Estimated by a model fitted to DFT

estimated r2SCAN+rVV10 gives cubic Pt(111)/orthorhombic Y₄C₅(010) a work per unit area to separate the interface into two free surfaces of 4.09 J/m2.
estimated r2SCAN+rVV10 gives Fm-3m Ni(100) on Pna21 BiInO3(100) (remark: this method failed a lab check: work of separation) a work per unit area to separate the interface into two free surfaces of 2.01 J/m2.